# Output of a DFT surrogate for real and hypothetical materials

Task: estimate the ML-r²SCAN+rVV10 result for RbLaHgTe3 (Cmcm).
Answer: electron effective mass 0.28 electron masses

Q: What does ML-r2SCAN give for Co3Ni4PdSi16 (cobalt nickel palladium silicide) (R-3m)?
A: The formation energy is -0.36 eV per atom.

Q: What does ML-r²SCAN+rVV10 give for a Cs2O(10-14) [R-3m]/SrO(100) [Fm-3m] stack, coincidence cell 2 (remark: this method failed a lab check)?
A: The work of separation is 0.44 J/m².

Q: What does ML-r2SCAN give for neutral V_Zn in HfPd2Zn intermetallic (Fm-3m) (under zinc-rich conditions)?
A: The formation energy is 1.72 eV.

Q: What does ML-r²SCAN+rVV10 with HSE06 band edges give for F-43m YNiSb(110) on P4/nmm SnO(001)?
A: The valence offset (film less substrate) is 0.25 eV.

Task: estimate the ML-r2SCAN result for the (010) face of Na2Ca3Al2HgS8 (Pmn2_1).
Answer: ionization energy 5.44 eV

Q: What does ML-r2SCAN give for Y4VNi2Ge8Ir7 (P-3m1)?
A: The estimated band gap is 0.00 eV.

Task: estimate the ML-r²SCAN+rVV10 result for filled skutterudite ThFe4P12.
Answer: mean lattice thermal conductivity with one isotope of each element at 300 K by the Boltzmann equation in r2SCAN 19.9 W/(m K)

Task: estimate the ML-r²SCAN with HSE06's shift result for amorphous La0.41Hf0.35Zr0.24O1.26N0.36 (remark: a learned potential made the glass; this method failed a lab check).
Answer: estimated Tauc gap 3.66 eV

Task: estimate the ML-HSE06 result for CuIn3P2Se2 (Pmc2_1).
Answer: formation energy -0.47 eV per atom

Task: estimate the ML-r²SCAN with HSE06 band edges result for the interface between Ti2Cu3 and ZnTe(110) (remark: this method failed a lab check).
Answer: electron barrier 0.83 eV

Q: What does ML-r2SCAN give for Sn solute in Pd at 700 K?
A: The free energy of segregation to grain boundaries is -0.23 eV.